Ag1 B8 H6 N3 O2 (space group P2₁/c) was studied in ML-r²SCAN+rVV10, where its C66 equals 13.0 GPa.
Within ML-r²SCAN, As1 Au2 P2 (space group C2/m) is found to have a C66 of 25.3 GPa.
CdCoB2Rh3O10 (space group P4mm) was studied in ML-r²SCAN+U, where its C66 equals 98.2 GPa.
Mn2 Nb1 S6 Se6 V1 Y4 (space group Pm) was studied in ML-r²SCAN, where its C66 equals 30.4 GPa.
Within ML-r²SCAN, LaNiZnBa2 (space group I212121) is found to have a C66 of 9.0 GPa.
Within ML-r²SCAN, As3 Ca2 Ni4 Sb1 (space group P1̄) is found to have a C66 of 36.7 GPa.
Within ML-r²SCAN+rVV10, alpha-NaAlH₄ is found to have a C66 of 16.7 GPa.
Within ML-r²SCAN+rVV10, Ag2 Cd1 S2 Se2 Ti1 (space group C2) is found to have a C66 of 13.9 GPa.
YFe2Cu2C (space group P4/mmm) was studied in ML-r²SCAN, where its C66 equals 65.1 GPa.
Within ML-r²SCAN+rVV10, H₂BOF₃·H₂O (space group P2₁/c) is found to have a C66 of 11.3 GPa.
Al4 Ba2 Fe1 Pd1 (space group Amm2) was studied in ML-r²SCAN, where its C66 equals 47.0 GPa.
As4 Nb2 O18 Sr3 (space group P1̄) was studied in ML-r²SCAN, where its C66 equals 33.0 GPa.
Within ML-r²SCAN, Ge3 Sn1 Te2 Y6 (space group C2/m) is found to have a C66 of 35.4 GPa.
Al3 Co1 Ge1 Y1 (space group I4mm) was studied in ML-r²SCAN, where its C66 equals 74.2 GPa.
Cu2 Ga2 Ni1 Pd1 Ti2 (space group P4̄m2) was studied in ML-r²SCAN, where its C66 equals 11.7 GPa.
Bi2 Fe3 S6 (space group C2/m) was studied in ML-r²SCAN+rVV10, where its C66 equals 24.4 GPa.
Within ML-r²SCAN, Cl5 O6 Tb3 Ti2 (space group Pbcn) is found to have a C66 of 35.6 GPa.
Within ML-r²SCAN+rVV10, Mg2SnSe4 (space group I-4) is found to have a C66 of 19.9 GPa.
Within ML-r²SCAN, Pr4Sc2As2N (space group P4/mmm) is found to have a C66 of 49.7 GPa.
La2IrPt3Al4 (space group P-4m2) was studied in ML-r²SCAN, where its C66 equals 37.7 GPa.
Within ML-r²SCAN, In1 La4 Rh1 (space group C2/m) is found to have a C66 of 17.6 GPa.
Na8 Rh4 Sn4 Zr5 (space group P4/mmm) was studied in ML-r²SCAN, where its C66 equals 29.7 GPa.
BaAs2O6 (space group C2/c) was studied in ML-r²SCAN, where its C66 equals 31.6 GPa.
Ti2GeAl (space group P4/mmm) was studied in ML-r²SCAN, where its C66 equals 104.1 GPa.